| formula | space group | functional | Poisson's ratio (μ) |
|---|---|---|---|
| Ca₃V₂Mo₂O₁₂ | No. 1 | ML-r2SCAN+U | 0.266 |
| LaFe4Rh4 | Imm2 | ML-r2SCAN | 0.349 |